Learned estimates of DFT results for materials that may not exist (not calculations).

a-Ga14As43Sb15Te28 (at.%); ML-r2SCAN+rVV10 (remark: a learned potential made the glass); energy of formation: -0.03 eV atom⁻¹
(10-11) hexagonal Y2GeS surface (P63/mmc); ML-DFT-r2SCAN; E_surf: 1.06 J/m^2
(10-14) rhombohedral CsBaBr3 surface (R3c); ML-r2SCAN+rVV10; E_surf: 0.26 J/m^2
In0.5Al0.125Ga0.375As0.6875P0.3125/Al0.25Ga0.75As0.9375Sb0.0625 heterojunction (substrate: GaAs(001)); ML-HSE06 + SOC (remark: this method failed a lab check); valence band lineup (first layer measured from the second layer): -0.05 eV